Neural-network predictions for possibly hypothetical materials (not first-principles results):

| crystal | space group | method | birefringence at long wavelengths |
|---|---|---|---|
| TcReTl2S4 | P1 | ML-r2SCAN+rVV10 shifted to the HSE06 gap | 0.222 |